Estimates, from a fitted model

ML-estimated indentation hardness [GPa]:
Sm0.85Nd0.15 = 0.59
Y0.99Ca0.01CrO3 = 13.5
Gd2Nb4O17Te2 = 5.7
AlB10MoH12C5 = 4.97
MnNbMoW intermetallic [Im-3m] = 6.9
As2O5V [C2/c] = 2.20
In2FeO4 = 7.6
ytterbium germanide YbGe2 = 2.67
manganese gallium iridium boride Mn2.05Ga0.1Ir5B2 = 6.7
CGaZr2 = 4.76
lanthanum holmium tantalum sulfide La2HoTaS7 = 3.06
RbNdCu intermetallic = 0.86
Y4Pd5Si6 = 7.5
strontium zirconium silicide SrZr2Si = 4.70
B2IrNi2 = 9.8
Zn2Cu intermetallic = 2.82
K2MgSn intermetallic = 0.90
Ag5Pt intermetallic = 1.94
Ti2.01Mo1.99 intermetallic = 2.64
holmium lead oxide Ho2Pb4O7 = 3.35
Ho2Sn2S7 [Fd-3m] = 3.92
strontium lanthanum cobalt oxide SrLaCoO3 = 6.9
Bi0.5Nb2.5 intermetallic = 4.46
vanadium cobalt tungsten carbide V0.988Co0.011W0.001C0.932 = 28.8
SrGa4Se7 = 3.73
Se3Si4Sn = 3.05
europium gadolinium silver sulfide EuGdAgS3 [Pnma] = 1.82
NbScTiYZr = 2.33
zirconium tantalum boride Zr0.33Ta0.67B2 = 24.2
chromium molybdenum boride Cr0.75Mo0.25B2 [P6/mmm] = 17.5
praseodymium titanium sulfide Pr2Ti2S7 = 2.90
MnSi3 = 10.9